Machine-learning estimates for known or invented materials (not calculations).

Q: What does ML-DFT (r2SCAN) give for a rhombohedral Ca2 Fe1 Ir6 Tc21(0001) slab in R-3m?
A: The WF is 3.15 eV.

Q: What does ML-r2SCAN+U give for Ca4Zn2FeSi8NiO24 in Pnma?
A: The hole effective mass m_p* is 42 m₀.

Q: What does ML-DFT (r2SCAN) give for orthorhombic As3 In14 Na6 P13 in Pca21?
A: The α_V/3 at 300 K is 9.9 ppm/K.

Task: estimate the ML-r2SCAN+rVV10 result for monoclinic Ag2 Ce3 Ga3 Mn2 O13 in P2.
Answer: predicted band gap 0.13 eV

Task: estimate the ML-DFT (r2SCAN) result for an amorphous SiO2/HfO2 stack with an oxide layer whose cations are 75% actinium and 25% titanium (remark: a learned potential made the glass; this method failed a lab check; the HfO2 is largely crystalline).
Answer: ΔV_T -0.493 V

Task: estimate the ML-r2SCAN+rVV10 result for Cr and Te on each other's sites in LiCr2BiTe7 in P42/mmc (charge: 0).
Answer: close anti-site pair energy 2.79 eV

Q: What does ML-r2SCAN+rVV10 give for Ca2AgAs in Fm-3m?
A: The electron effective mass m* is 0.154 m₀.

Q: What does ML-r2SCAN+rVV10 give for KLi2Sb in Fm-3m?
A: The predicted band gap is 1.56 eV.

Q: What does ML-r2SCAN+rVV10 give for Ba4HfP4 in P-43n?
A: The electron effective mass m* is 1.17 m₀.

Q: What does ML-r2SCAN+rVV10 give for a film of IrO2 (110) (P42/mnm) on Ti3Al (0001) (P63/mmc) (remark: this method failed a lab check)?
A: The ideal work of separation (W_sep) is 6.13 J/m2.

Task: estimate the ML-r2SCAN+U result for orthorhombic Fe1 In1 Mo2 Ni2 O8 in Pmma.
Answer: ΔE_f -1.68 eV per atom

Q: What does ML-DFT (r2SCAN) give for melt-quenched amorphous Si0.56Mg0.44O0.78N0.52 (remark: a learned potential made the glass)?
A: The formation energy per atom is -2.14 eV per atom.

Q: What does ML-r2SCAN+rVV10 with HSE06 band edges give for a vanadium self-interstitial in orthorhombic K3 Se4 V1 in P212121 (remark: further charges may be stable)?
A: The (+1/0) charge transition level above the VBM is 1.31 eV.

Q: What does ML-DFT (r2SCAN) give for melt-quenched amorphous 67.8MgO·17Al2O3·15.2SiO2 (remark: a learned potential made the glass)?
A: The formation energy per atom is -2.95 eV per atom.

Task: estimate the ML-DFT (r2SCAN) result for orthorhombic Ge3 Ho4 Pt1 in Pmm2.
Answer: room-temperature resistivity 55 μΩ-cm

Task: estimate the ML-DFT (r2SCAN) result for tetragonal Co3 Ni4 W1 in P41.
Answer: predicted band gap 0.00 eV